Output of a DFT surrogate for materials that may not exist (not first-principles results)

ML-DFT (r2SCAN) gives Y3MnFe5Si7 in P2/m, #10 a SOC-corrected cohesive energy of 4.96 eV atom⁻¹.
ML-r²SCAN, against HSE06's band edges gives Pb(La) in La2ZnO4 in I4/mmm, #139 a depth ΔE of the deepest defect level from the closer of E_c and E_v of 0.79 eV.
ML-r²SCAN+U gives Cd3Fe9O16 in Pm, #6 a C66 of 60.8 GPa.
ML-DFT (r2SCAN) predicts that SrTiTeO5 in C2/c has an electron DOS mass m_de of 2.51 m_e.